Estimates from a network trained on simulations (not first-principles results)

With ML-r2SCAN+rVV10, we obtain for melt-quenched amorphous In2O3-ZnO-ZrO2 (molar ratio 32.5:51.7:15.9) (remark: a learned potential made the glass) a material density of 6.3 g/cc.
With ML-r²SCAN, we obtain for a v<sub>Ge</sub><sup>0</sup> center in Ti<sub>8</sub>VGaGe<sub>6</sub> (P-31m) (at the Ge-rich extreme) a defect formation energy of 3.1 eV.
Calculations on Ag2CdPuBr8 (P-1) with ML-r2SCAN+rVV10 yield a predicted E<sub>g</sub> of 0.3 eV.
With ML-r2SCAN with HSE06's shift, we obtain for non-crystalline TaMgBiHfO<sub>x</sub> (Ta:Mg:Bi:Hf = 58:22:15:5) (remark: a learned potential made the glass; this method failed a lab check) a predicted optical gap E<sub>opt</sub> from Tauc extrapolation of 4.5 eV.
With ML-HSE06, we obtain for Rb<sub>2</sub>SCl<sub>6</sub> (Fm-3m) an optical permittivity ε<sub>opt</sub> of 3.4.
With ML-HSE06, we obtain for a (110)-oriented surface of ZnGeP<sub>2</sub> (I-42d) (from the bulk band edges) an ionization potential (IP) of 5.7 eV.
With ML-r2SCAN+rVV10, we obtain for La<sub>7</sub>Ge<sub>2</sub>Se<sub>18</sub> (P2<sub>1</sub>/m) (remark: without LO-TO splitting) a highest-frequency Γ mode without LO–TO splitting of 282 cm-1.
With ML-r2SCAN with HSE06 band edges, we obtain for an O<sub>i</sub> center in Er<sub>2</sub>W<sub>2</sub>O<sub>9</sub> (P-1) (defect formation energy minimized over growth conditions) (remark: further charges may be stable) a defect formation energy with E<sub>F</sub> halfway between the VBM and CBM of 2.6 eV.